ML-r2SCAN+U predicts that V4Hg2TeWO16 (P-1) has a shear modulus of 25.7 GPa.
ML-r2SCAN+rVV10 gives monoclinic Ba$_{2}$MgIn$_{3}$ (No. 8) a shear modulus of 21.0 GPa.
ML-DFT (r2SCAN) predicts that RhY3 (P63/mmc) has a shear modulus of 20.1 GPa.
ML-DFT (r2SCAN) predicts that hexagonal Zr$_{4}$C$_{3}$As (No. 194) has a shear modulus of 131 GPa.